ML estimates for real and hypothetical materials (not calculations):

With ML-HSE06 + SOC, we obtain for the interface of Ga<sub>0.5</sub>In<sub>0.5</sub>As with aluminum antimonide, strained to GaSb (001) (remark: this method failed a lab check) an E<sub>c</sub>(AlSb) - E<sub>c</sub>(In<sub>0.5</sub>Ga<sub>0.5</sub>As) of 1.31 eV.